These calculated values have been blurred a little, so none is exact.

The predicted pair binding energy (Mg(Si) (q = -1) + O(N) (q = +1) ⇌ (Mg(Si)–O(N)) (q = 0), energy released on pairing) for Mg on Si's site next to O on N's site in beta-Si3N4 (P63/m), using approximate PBE0, is 1.83 eV.
Approximate r2SCAN metastable trap level Et − Ev (2−/3−) for a complex of a missing La atom and an Y dopant on a La site (v(La)–Y(La)) in hexagonal lanthana (P3̄m1, trigonal): 0.5 eV.
Turning to a complex of a Sc dopant on a Hf site and an Al dopant on a Hf site (Sc(Hf)–Al(Hf)) in monoclinic hafnia (P2₁/c, monoclinic), the approximate r2SCAN pair binding energy (Al(Hf) (q = -1) + Sc(Hf) (q = -1) ⇌ (Al(Hf)–Sc(Hf)) (q = -2), energy released on pairing) amounts to about 0.31 eV.
The approximate HSE06 functional places the 3D migration barrier for Niᵢ diffusion in zinc-blende ZnS (net charge 0) at about 0.8 eV.
[approximate r2SCAN+rVV10] The W_sep for CaCu5-type ThIr₅(0001)/cubic SrN₂O₆(111) (remark: this method failed a lab check: work of separation) is 0.94 J/m^2.
The short answer is that the approximate HSE06 pair binding energy (neutral defects, energy released on pairing) for a complex of a Ga dopant on a Zn site and a Cl dopant on an O site (Ga(Zn)–Cl(O)) in zinc(II) oxide is about -0.68 eV.
Checked the approximate r2SCAN trap level Et − Ev (3+/+) for a complex of a missing O atom and a F dopant on an O site (v(O)–F(O)) in theta-aluminum oxide and got 2.30 eV.
According to approximate PBE0, the pair binding energy (N(O) (q = -1) + N(O) (q = -1) ⇌ (N(O)–N(O)) (q = -2), energy released on pairing) for N on O's site next to N on O's site in theta-Al2O3 (C2/m) equals -0.6 eV.
Approximate HSE06 puts the trap depth Ec − Et (−/2−) for a vacancy of Al next to a vacancy of N in wurtzite AlN (P63mc) at about 2.95 eV.
For the W_sep for defect chalcopyrite zinc indium selenide (100)/PbFCl-type lanthanum fluorosulfide (001), the approximate r2SCAN+rVV10 value is 0.63 J/m^2.
Approximate r2SCAN | vacancy-assisted diffusion of substitutional Cl on Se sites in zinc(II) selenide (triply positive) (remark: The guest and the vacancy have formal charges of one sign, so they may repel, and be kept together only by the definition) | energy of the highest-lying transition state in which the impurity atom moves | 0.7 eV
The approximate HSE06 result for the pair binding energy (Nb(Zr) (q = -1) + Sr(Zr) (q = -2) ⇌ (Nb(Zr)–Sr(Zr)) (q = -3), energy released on pairing) of a complex of a Sr dopant on a Zr site and a Nb dopant on a Zr site (Sr(Zr)–Nb(Zr)) in monoclinic zirconium dioxide (P2₁/c, monoclinic) is about -0.3 eV.
For reference, the approximate HSE06 with spin–orbit coupling valence band lineup (AlAs₀.₈₇₅P₀.₁₂₅ measured from GaAs) for the AlAs₁₋ₓPₓ (x = 0.125)/gallium arsenide interface grown on GaAs(110) is -0.45 eV.
For vacancy-assisted diffusion of substitutional Bi on Si sites in 3C-silicon carbide (net charge 0, unpaired electrons: 1) (remark: The lowest form's or the saddle's largest moves, in the smaller cell and then in HSE06, add up to over 0.8 Å, so HSE06's value is less sure), the approximate HSE06 energy of the highest-lying transition state in which the impurity atom moves is about 4.80 eV.
Next is a complex of a Ga dopant on an Al site and a C dopant on a N site (Ga(Al)–C(N)) in aluminum nitride, where approximate HSE06 puts the metastable trap depth Ec − Et (4+/3+) at 5.10 eV.
In this work, the trap level Et − Ev (+/0) for a complex of interstitial Cu and an Y dopant on a Hf site (Cuᵢ–Y(Hf)) in monoclinic hafnia at the approximate r2SCAN level is 1.6 eV.
Here the valence band lineup (Ca₄Sb₂O measured from Lu₂O₃) for a tetragonal Ca₄Sb₂O(001)/cubic lutetium oxide (100) junction is given by approximate r2SCAN+rVV10 with HSE06 band edges as 4.00 eV.
For the migration barrier along [0 0 1] for Niᵢ diffusion in orthorhombic disilicon dinitride oxide (net charge 0), the approximate r2SCAN value is 0.9 eV.
